Estimated by a model fitted to DFT

wurtzite AlN, Fe on Al's site next to Fe on Al's site by ML-estimated HSE06 -> stabilization energy of the pair in Fe_Al(0) + Fe_Al(+1) → Fe_Al–Fe_Al(+1) 0.12 eV
monoclinic HfO2, complex of interstitial Hf and an O_i interstitial by ML-HSE06 -> pair binding energy at total charge -3 0.15 eV